Approximate values from a learned model for real and hypothetical materials (not calculations):

amorphous Sn60Zr32Si8 oxide by ML-r2SCAN meta-GGA (remark: a learned potential made the glass) => zero-frequency dielectric constant 15.7
melt-quenched amorphous Hf$_{0.41}$Si$_{0.38}$Al$_{0.21}$O$_{1.895}$ by ML-r2SCAN meta-GGA (remark: a learned potential made the glass) => zero-frequency dielectric constant 9.6
melt-quenched amorphous Hf$_{0.55}$Zr$_{0.3}$Ba$_{0.15}$O$_{1.85}$ by ML-r2SCAN meta-GGA (remark: a learned potential made the glass) => zero-frequency dielectric constant 18.7
amorphous Ca49Al12La31Se8 by ML-r2SCAN meta-GGA (remark: a learned potential made the glass) => zero-frequency dielectric constant 16.0
melt-quenched amorphous hafnium strontium oxynitride (Sr/(Hf+Sr) = 0.44, N/(N+O) = 0.2) by ML-r2SCAN meta-GGA (remark: a learned potential made the glass) => zero-frequency dielectric constant 15.9
melt-quenched amorphous Zr$_{0.4}$Hf$_{0.35}$Nb$_{0.25}$O$_{2.125}$ by ML-r2SCAN meta-GGA (remark: a learned potential made the glass) => zero-frequency dielectric constant 21.9
melt-quenched amorphous Ga$_{0.47}$Ge$_{0.28}$Zn$_{0.25}$O$_{1.515}$ by ML-r2SCAN meta-GGA (remark: a learned potential made the glass) => zero-frequency dielectric constant 10.7
melt-quenched amorphous tantalum barium oxynitride (Ba/(Ta+Ba) = 0.11, N/(N+O) = 0.5) by ML-r2SCAN meta-GGA (remark: a learned potential made the glass) => zero-frequency dielectric constant 24.1